# Machine-learning estimates for real and hypothetical materials (not simulated directly)

[ML-HSE06 hybrid DFT] Fr4Rb8Cl3F9 in #1: ε_inf = 2.2
[ML-r2SCAN meta-GGA] Ba4W3TeO16 in P-4: electronic part of the relative permittivity at the r²SCAN level = 3.4
[ML-r2SCAN meta-GGA] YTi2ZrN5 in #63: electronic part of the relative permittivity at the r²SCAN level = 13
[ML-r2SCAN meta-GGA] B6O2F4 in #14: electronic part of the relative permittivity at the r²SCAN level = 2.8
[ML-r2SCAN meta-GGA] BaZn2O3 in #36: electronic part of the relative permittivity at the r²SCAN level = 4.0
[ML-HSE06 hybrid DFT] Al31NbO48 in #146: ε_inf = 3.1
[ML-HSE06 hybrid DFT] Mg3Ag2TeSeF4 in P4mm: ε_inf = 4.6
[ML-HSE06 hybrid DFT] K2LaPuO6 in #225: ε_inf = 4.1